Compound  Symmetry  System  Theory  Result
PdC  P63mc  evaluated at temperature T = 300 K  ML-r²SCAN  κph 19.8 W/mK
Al4Zn3In2Si3Se3S9  Cm  evaluated at temperature T = 300 K  ML-r²SCAN  phonon thermal conductivity κph in grains of size 100 nm 1.35 W/mK